Estimated by a model fitted to DFT

Q: What does surrogate r²SCAN+rVV10 give for the AgGaSe<sub>2</sub> (101) [I-42d]/RuSe<sub>2</sub> (100) [Pa-3] interface?
A: The interfacial work of separation is 0.75 J m-2.

Task: estimate the surrogate r²SCAN+rVV10 result for Ag (001) deposited on TiO<sub>2</sub> (001) (anatase type) (remark: this method failed a lab check: a work of adhesion's change between two substrates).
Answer: interfacial work of separation 0.76 J m-2

Q: What does surrogate r²SCAN+rVV10 give for the ThCl<sub>4</sub> (101) [I4<sub>1</sub>/amd]/MgMoO<sub>4</sub> (110) [C2/m] interface?
A: The interfacial work of separation is 0.38 J m-2.

Q: What does surrogate r²SCAN+rVV10 give for the NbTe<sub>4</sub> (110) [P4/mcc]/CuInS<sub>2</sub> (110) [I-42d] interface (remark: this method failed a lab check: work of separation)?
A: The interfacial work of separation is 0.41 J m-2.